P42/mnm TiO2(110) on P21/c LaTaO4(001)
functional: ML-r2SCAN+rVV10
remark: this method failed a lab check
work of separation (WoS): 1.21 J/m^2

Ta$_5$Si$_3$ on top of GaN (10-10)
functional: ML-r²SCAN
interfacial energy: 1.93 J/m^2

Cs6Tl6Ge3Bi3S11 [P-3], N on S's site
functional: ML-DD-RSH-CAM
remark: further charges may be stable
acceptor ionization energy (0/−1): 0.65 eV

Si$_{0.91}$P$_{0.09}$O$_{0.13}$N$_{1.28}$ glass
functional: ML-r2SCAN with HSE06's shift
remark: a learned potential made the glass; this method failed a lab check
estimated Tauc-plot optical bandgap: 4.60 eV

orthorhombic CoFe$_3$O$_4$Rb$_{12}$Te$_{12}$ [Pnma]
functional: ML-r2SCAN+U and HSE06
electronic part of the relative permittivity (ε$_{el}$): 4.64

chalcopyrite CuBS$_2$ (101)/tetragonal ZnGeP$_2$ (100)
functional: ML-r2SCAN+rVV10 with HSE06 band edges
valence-band offset (CuBS$_2$ minus ZnGeP$_2$): -0.33 eV

trigonal silicon carbide (SiC) [P3m1], Al-on-Si substitution (Al$_{Si}$)
functional: ML-HSE
remark: further charges may be stable
acceptor ionization energy (0/−1): 0.31 eV

orthorhombic P$_4$PtRu$_3$Th$_4$ [Pmmm]
functional: ML-r²SCAN
incompressibility: 156 GPa

I4/mmm TiAl3(101) on R-3 MgPSe3(0001)
functional: ML-r2SCAN+rVV10 with HSE06 band edges
remark: this method failed a lab check
n-type SBH: 1.58 eV

trigonal GeK$_2$O$_6$Te [P-3]
functional: ML-DD-RSH-CAM with spin-orbit coupling
estimated energy band gap: 7.21 eV

rhombohedral C$_3$La$_{10}$N$_6$ [R3m], neutral N vacancy defect (Vac$_{N}$), nitrogen-rich environment
functional: ML-r²SCAN
E$_f$: 2.30 eV

cubic HfO$_6$PtSr$_2$ [Fm-3m]
functional: ML-r²SCAN
conduction-band effective mass: 0.45 mₑ